To the reader: each result here is what a machine-learned model estimates the named functional would give, not a calculation or measurement. Some random noise has been added.

This section concerns S on Ge's site next to Zr on Ge's site in zinc-blende SiGe (F-43m, an ordered alloy), whose binding energy (energy cost of separating the pair) for neutral pair from neutral constituents in estimated HSE06 hybrid DFT is about 0.6 eV.
[estimated HSE06 hybrid DFT] The E_b (> 0 is attractive) for neutral pair from neutral constituents for Be at the Ge position complexed with Co at the Si position (Be_Ge–Co_Si) in zincblende Si0.5Ge0.5 (F-43m, no. 216, alloy in an ordered configuration) is 0.4 eV.
In the case of H on Ge's site next to Sr on Ge's site in diamond-cubic Ge (Fd-3m), the pairing energy for neutral pair from neutral constituents (energy cost of separating the pair) from estimated HSE06 hybrid DFT is 2.8 eV.
Q: What is the estimated HSE06 hybrid DFT trapping energy (energy released when the neutral cluster binds one more neutral interstitial) for the complex formed when the Mn interstitial joins a single BeV defect in diamond-cubic Ge (Fd-3m)? A: 3.68 eV.
In estimated HSE06 hybrid DFT, the complex binding energy for neutral defects (positive means attraction) associated with a substitutional Ru impurity at the Si site next to Fe at an interstitial site (Ru$_{Si}$–Fe$_{i}$) in zinc-blende SiGe (F-43m, No. 216, modeled as an ordered alloy) is 1.4 eV.
We consider Se on a lattice site complexed with Cu on a lattice site (Se<sub>Ge</sub>–Cu<sub>Ge</sub>) in α-germanium, for which the estimated HSE06 hybrid DFT binding energy (positive if they attract) (between neutral defects) is 1.9 eV.
Based on estimated HSE06 hybrid DFT, the complex binding energy for neutral pair from neutral constituents (positive if bound) for the Be-Sr pair (Be_Ge–Sr_Ge) in germanium (Ge) is estimated at 1.5 eV.
The estimated HSE06 hybrid DFT data give the interstitial trapping energy for the Sn2V cluster in diamond-cubic germanium with Zn at an interstitial site attached (remark: all defects neutral) as 3.5 eV.
For a system consisting of a complex of a substitutional vanadium impurity at the Ge site and a substitutional Re impurity at the Ge site in zinc-blende SiGe (compositionally ordered alloy), the estimated HSE06 hybrid DFT binding energy (positive if they attract) (between neutral defects) is 1.1 eV.
Question: For the vacancy-dopant cluster P3V in diamond-cubic Ge (Fd-3m), what is the vacancy-dopant cluster binding energy (amount by which the neutral cluster lies below all its isolated neutral parts) in estimated HSE06 hybrid DFT? Answer: 3.94 eV.
Turning to a single Ta interstitial held at a single B3V defect in α-Ge, the estimated HSE06 hybrid DFT interstitial trapping energy (energy before capture minus energy after, neutral charge states throughout) amounts to about 5.0 eV.
Evaluating the sequential binding energy (energy with which the preformed neutral cluster holds one further neutral interstitial) for interstitial vanadium held at a vacant site bordered by four Mg in substitutional positions in diamond-cubic Ge with estimated HSE06 hybrid DFT gives 2.2 eV.
[estimated HSE06 hybrid DFT] The interstitial trapping energy (energy before capture minus energy after, neutral charge states throughout) for an interstitial W atom trapped by a vacancy decorated with one N on adjacent substitutional sites in diamond cubic silicon (Fd-3m, no. 227) is about 3.1 eV.
In this work, the interstitial-to-cluster binding energy for Zn at an interstitial site bound to a single Zn2V defect in Si-I (remark: all defects neutral) at the estimated HSE06 hybrid DFT level is 3.9 eV.
